Crystal, Symmetry, Functional, Predicted band-gap deformation potential dE_g/d ln V [eV]
NiCoPbF6, P42nm, ML-r2SCAN+U, 1.57
BaRhBO4, Pnma, ML-r2SCAN+U, -2.29
Sr2ZnP5H3N6, Pc, ML-r²SCAN, -0.23
K2PbTi2O6, I4/mmm, ML-r2SCAN+rVV10, 1.22
Hg2PCl2, C2/m, ML-r2SCAN+rVV10, -2.21
Ba2ZnCl6, Cmce, ML-r²SCAN, -0.21
Rb15Bi10Br27F18, P-3m1, ML-r2SCAN+rVV10, 1.01
Sr4Ca2Mg3N6, C2/c, ML-r²SCAN, -4.67
Rb2BeO2, C2/m, ML-r²SCAN, -4.80
Tl2H8FeN10, P21, ML-r2SCAN+rVV10, -0.11
MgZrO3 (magnesium zirconate), R-3c, ML-r²SCAN, -1.82